{"formula": "In(101) on Ti-ended TiB2(0001) (aluminium diboride structure)", "xc": "ML-r2SCAN+rVV10", "remark": "this method failed a lab check", "ideal work of separation (W_sep) [J m⁻²]": 3.3}
{"formula": "interface between TiN(001) and LaB6(111)", "xc": "ML-r2SCAN+rVV10", "remark": "this method failed a lab check", "ideal work of separation (W_sep) [J m⁻²]": 1.2}
{"formula": "interface between Pt(001) and MgB2(10−11)", "xc": "ML-r2SCAN+rVV10", "remark": "this method failed a lab check", "ideal work of separation (W_sep) [J m⁻²]": 4.5}
{"formula": "Rh(001) on Li3PO4(110) (lithiophosphate structure)", "xc": "ML-r2SCAN+rVV10", "remark": "this method failed a lab check", "ideal work of separation (W_sep) [J m⁻²]": 0.7}
{"formula": "interface between Sr(001) and YOF(0001)", "xc": "ML-r2SCAN+rVV10", "remark": "this method failed a lab check", "ideal work of separation (W_sep) [J m⁻²]": 0.4}
{"formula": "interface between NiAl(110) and SrMoO4(112)", "xc": "ML-r2SCAN+rVV10", "remark": "this method failed a lab check", "ideal work of separation (W_sep) [J m⁻²]": 0.7}
{"formula": "interface between Cr(110) and BeO(11−20)", "xc": "ML-r2SCAN+rVV10", "remark": "this method failed a lab check", "ideal work of separation (W_sep) [J m⁻²]": 1.1}
{"formula": "interface between NiAl(110) and RhSi(001)", "xc": "ML-r2SCAN+rVV10", "remark": "this method failed a lab check", "ideal work of separation (W_sep) [J m⁻²]": 2.9}
{"formula": "interface between Ba(110) and Pd2Si(0001)", "xc": "ML-r2SCAN+rVV10", "remark": "this method failed a lab check", "ideal work of separation (W_sep) [J m⁻²]": 2.1}
{"formula": "interface between Al3Sc(111) and Ti2N(110)", "xc": "ML-r2SCAN+rVV10", "remark": "this method failed a lab check", "ideal work of separation (W_sep) [J m⁻²]": 2.8}
{"formula": "interface between Ag(111) and Ta2B(101)", "xc": "ML-r2SCAN+rVV10", "remark": "this method failed a lab check", "ideal work of separation (W_sep) [J m⁻²]": 2.9}
{"formula": "interface between Pt(001) and Ta2C(01−12)", "xc": "ML-r2SCAN+rVV10", "remark": "this method failed a lab check", "ideal work of separation (W_sep) [J m⁻²]": 5.1}
{"formula": "interface between Rh(111) and Ta2C(0001)", "xc": "ML-r2SCAN+rVV10", "remark": "this method failed a lab check", "ideal work of separation (W_sep) [J m⁻²]": 6.3}
{"formula": "interface between Na(110) and ReO3(110)", "xc": "ML-r2SCAN+rVV10", "remark": "this method failed a lab check", "ideal work of separation (W_sep) [J m⁻²]": 2.1}
{"formula": "interface between K(110) and rutile-structured TiO2(100)", "xc": "ML-r2SCAN+rVV10", "remark": "this method failed a lab check", "ideal work of separation (W_sep) [J m⁻²]": 0.9}
{"formula": "CoAl(110) on C(001) (diamond structure)", "xc": "ML-r2SCAN+rVV10", "remark": "this method failed a lab check", "ideal work of separation (W_sep) [J m⁻²]": 3.4}